Surrogate-model predictions

hexagonal Ru$_{2}$B$_{3}$(10$\bar{1}$2) on a NaCl-type LiH(100) substrate by ML-r2SCAN+rVV10 (remark: this method failed a lab check: work of separation) -> ideal work of separation 1.8 J m-2
CrB-type TaB(010) on a tetragonal KAlF$_{4}$(001) substrate by ML-r2SCAN+rVV10 (remark: this method failed a lab check: work of separation) -> ideal work of separation 0.3 J m-2
tetragonal CdSiAs$_{2}$(110) on a rhombohedral RbDyO$_{2}$(10$\bar{1}$1) substrate by ML-r2SCAN+rVV10 -> ideal work of separation 0.9 J m-2
cubic ScAl$_{3}$(100) on a pyrite-type PdAs$_{2}$(100) substrate by ML-r2SCAN+rVV10 -> ideal work of separation 2.4 J m-2
tetragonal YSi$_{2}$(103) on a cubic NaCl(100) substrate by ML-r2SCAN+rVV10 (remark: this method failed a lab check: work of separation) -> ideal work of separation 0.3 J m-2
cubic TiC(100) on a cubic VH$_{2}$(111) substrate by ML-r2SCAN+rVV10 -> ideal work of separation 2.2 J m-2
cubic FeRh(100) on an orthorhombic BiInO$_{3}$(110) substrate by ML-r2SCAN+rVV10 (remark: this method failed a lab check: work of separation) -> ideal work of separation 2.3 J m-2
B2 TiRe(110) on a rhombohedral KLaTe$_{2}$(0001) substrate by ML-r2SCAN+rVV10 (remark: this method failed a lab check: work of separation) -> ideal work of separation 0.4 J m-2
tetragonal Cu$_{2}$ZnSiTe$_{4}$(001) on a cubic GeTe(100) substrate by ML-r2SCAN+rVV10 -> ideal work of separation 0.6 J m-2
hexagonal WSe$_{2}$(0001) on a monoclinic ZnWO$_{4}$(110) substrate by ML-r2SCAN+rVV10 -> ideal work of separation 0.3 J m-2
SiO$_{2}$(001) (I$\bar{4}$2d) on a trigonal Li$_{2}$CeP$_{2}$(0001) substrate by ML-r2SCAN+rVV10 -> ideal work of separation 1.8 J m-2
hexagonal WC(10$\bar{1}$0) on a rhombohedral Cs$_{2}$O(0001) substrate by ML-r2SCAN+rVV10 (remark: this method failed a lab check: work of separation) -> ideal work of separation 0.8 J m-2
cubic ScPd$_{3}$(110) on a tetragonal NbP(001) substrate by ML-r2SCAN+rVV10 -> ideal work of separation 3.9 J m-2
sillenite Bi$_{12}$GeO$_{20}$(110) on a cubic ZrO$_{2}$(110) substrate by ML-r2SCAN+rVV10 -> ideal work of separation 1.5 J m-2
L21 Co$_{2}$FeAl(110) on a rhombohedral Sr$_{2}$NBr(10$\bar{1}$4) substrate by ML-r2SCAN+rVV10 (remark: this method failed a lab check: work of separation) -> ideal work of separation 0.9 J m-2
Al(001)–Ni$_{2}$Si(210) (Co2Si structure) interface by ML-r2SCAN+rVV10 (remark: this method has passed no lab check, and failed one on pairs that react) -> ideal work of separation 3.2 J m-2